compound & space group & functional & result \\
\hline
F2 O2 U1 & R$\bar{3}$m & ML-r²SCAN+rVV10 shifted to the HSE06 gap & n$_{o}$(589 nm) 1.70 \\
Ca3 Cu2 & Cmmm & ML-r2SCAN meta-GGA & magnetic moment per atom 0.001 μ_B/atom \\